Calculated results with some random noise added

- ZnTe in F-43m, Be migration by the interstitial mechanism, zinc-blende, charge +2: approximate r²SCAN energy barrier for three-dimensional migration 0.91 eV
- cubic scandia, N–Si defect pair (N_O–Si_Sc): approximate HSE (remark: N_O–Si_Sc(+6) may not be converged; the host may rearrange around N_O–Si_Sc(+6)) binding energy E_b (isolated defects minus complex) for Fermi level at the host's own trapped hole's level 0.79 eV
- BN in F-43m, Hf migration by the vacancy mechanism, zinc-blende, on B's site, paired with a vacancy of B, charge -2: approximate r²SCAN energy barrier for three-dimensional migration 4.99 eV
- zinc-blende SiGe, P–H defect pair (P_Si–H_i), ordered alloy structure: approximate HSE (remark: P_Si–H_i(+2) can rearrange into a lower defect) (0/2+) level relative to the valence band maximum -0.41 eV
- diamond (carbon), Al–C defect pair (Al_C–C_i): approximate HSE (remark: the host may rearrange around Al_C–C_i(-3)) (3−/2−) level's depth below the conduction band minimum 0.83 eV
- 2H-WS2 in P63/mmc, vacancy of W next to a vacancy of W: approximate HSE binding energy E_b (isolated defects minus complex) for Fermi energy at the valence band edge 2.52 eV
- diamond cubic silicon in Fd-3m, Al–vacancy pair (Al_Si–Vac_Si): approximate HSE (remark: the host may rearrange around v_Si(-2)) binding energy E_b (isolated defects minus complex) for Fermi energy at the conduction band edge 1.07 eV
- wurtzite gallium(III) nitride in P6_3mc, In–Li defect pair (In_Ga–Li_Ga): approximate HSE binding energy E_b (isolated defects minus complex) for In_Ga× + Li_Ga′ -> (In_Ga–Li_Ga)′ -0.16 eV
- 4H-silicon carbide, Be–S defect pair (Be_Si–S_C): approximate HSE (0/+) level relative to the valence band maximum -0.12 eV
- alpha-aluminum oxide in R-3c, Zn–vacancy defect pair (Zn_Al–Vac_Al): approximate HSE (remark: Zn_Al–v_Al(+1) can rearrange into a lower defect; Zn_Al–v_Al(0) can rearrange into a lower defect; Zn_Al–v_Al can rearrange into a lower defect) (0/+) level relative to the valence band maximum 0.85 eV
- monoclinic HfO2 in P21/c, Al on Hf's site next to Ca on Hf's site: approximate HSE (remark: the host may rearrange around Al_Hf–Ca_Hf(-1); the host may rearrange around Ca_Hf(0)) binding energy E_b (isolated defects minus complex) for Al_Hf′ + Ca_Hf× -> (Al_Hf–Ca_Hf)′ 1.35 eV
- wurtzite aluminum nitride, B–Si defect pair (B_Al–Si_Al): approximate HSE binding energy E_b (isolated defects minus complex) for neutral pair from neutral constituents 0.42 eV
- cubic yttria in Ia-3, Si–H defect pair (Si_Y–H_i): approximate HSE binding energy E_b (isolated defects minus complex) for Fermi level at the host's own trapped hole's level -0.16 eV
- monoclinic zirconium dioxide, N–Y defect pair (N_O–Y_Zr): approximate HSE (+/3+) level relative to the valence band maximum 1.78 eV
- 2H-molybdenum disulphide in P6_3/mmc, F–vacancy defect pair (F_S–Vac_S): approximate HSE binding energy E_b (isolated defects minus complex) for Fermi energy at mid-gap 0.35 eV
- α-quartz GeO2 in P3121, N on O's site next to Y on Ge's site: approximate HSE (remark: N_O–Y_Ge can rearrange into a lower defect; Y_Ge can rearrange into a lower defect) binding energy E_b (isolated defects minus complex) for N_O′ + Y_Ge′ -> (N_O–Y_Ge)′′ -0.85 eV
- zircon-type hafnium orthosilicate, Al–N defect pair (Al_Si–N_O): approximate HSE (remark: the host may rearrange around Al_Si–N_O(+2)) binding energy E_b (isolated defects minus complex) for Al_Si× + N_O•• -> (Al_Si–N_O)•• 3.12 eV
- anatase titania in I4_1/amd, W–vacancy pair moving on the Ti sublattice, charge state -2: approximate r²SCAN migration energy (E_m) parallel to [1 0 0] 2.25 eV
- zinc-blende gallium(III) arsenide in F-43m, Zr_i diffusion, charge state +1, unpaired electrons: 3: approximate r²SCAN (remark: If the spin changes on the way, to 1 unpaired electrons, the barrier in r2SCAN could be as low as 1.26 eV) energy barrier for three-dimensional migration 1.69 eV
- Ga2O3 in C2/m, Ni migration by the interstitial mechanism, β-phase, charge +2, unpaired electrons: 2: approximate HSE migration energy (E_m) parallel to [0 1 0] 0.3 eV
- InP in F-43m, vanadium migration by the interstitial mechanism, zinc-blende, charge +3, unpaired electrons: 2: approximate r²SCAN (remark: The program warned of excitonic_instability at the lowest form or on the highest hop, so an electronic state may not be the lowest) energy barrier for three-dimensional migration 2 eV
- Ti in P63/mmc, O migration by the interstitial mechanism, hcp: approximate r²SCAN energy barrier for three-dimensional migration 2.09 eV
- ZrSiO4 in I41/amd, La on Zr's site next to La on Zr's site: approximate HSE binding energy E_b (isolated defects minus complex) for La_Zr′ + La_Zr× -> (La_Zr–La_Zr)′ 0.13 eV
- zinc-blende aluminum arsenide in F-43m, Be–vacancy pair moving on the Al sublattice, charge state -4: approximate HSE (remark: The guest and the vacancy have formal charges of one sign, so they may repel, and be kept together only by the definition) energy barrier for three-dimensional migration 2.03 eV
- CuAu-I ordered GaInAs2, Be–Sn defect pair (Be_Ga–Sn_In), ordered alloy structure: approximate HSE (remark: Be_Ga–Sn_In(0) can rearrange into a lower defect) binding energy E_b (isolated defects minus complex) for neutral pair from neutral constituents 1.36 eV
- InGaZnO4 in P2/m, Si on Ga's site next to Si on Ga's site, an ordered alloy: approximate HSE binding energy E_b (isolated defects minus complex) for neutral pair from neutral constituents 0.25 eV
- hexagonal lanthana, Al–Zr defect pair (Al_La–Zr_La): approximate HSE (remark: the host may rearrange around Al_La–Zr_La(+2)) binding energy E_b (isolated defects minus complex) for Al_La• + Zr_La• -> (Al_La–Zr_La)•• 0.13 eV
- sinoite (disilicon dinitride oxide), F–H defect pair (F_O–H_i): approximate HSE (remark: the host may rearrange around F_O–H_i(0)) (0/2+) level relative to the valence band maximum 2.03 eV
- cuprite copper(I) oxide in Pn-3m, N_i diffusion, charge state -1: approximate r²SCAN (remark: At the lowest form the closed shell isn't the lowest electronic state; In HSE06 the form with 2 unpaired electrons is 0.26 eV lower, and its own barrier is 1.32 eV) energy barrier for three-dimensional migration 0.94 eV
- diamond-cubic germanium, Bi–Bi defect pair (Bi_Ge–Bi_Ge): approximate HSE binding energy E_b (isolated defects minus complex) for Bi_Ge• + Bi_Ge• -> (Bi_Ge–Bi_Ge)•• -0.78 eV
- zinc-blende cadmium telluride in F-43m, Li–vacancy pair moving on the Cd sublattice, charge state -3: approximate HSE (remark: The guest and the vacancy have formal charges of one sign, so they may repel, and be kept together only by the definition) energy barrier for three-dimensional migration 1.2 eV
- cubic BAs in F-43m, As on B's site next to Si on B's site: approximate HSE binding energy E_b (isolated defects minus complex) for Fermi energy at mid-gap -0.37 eV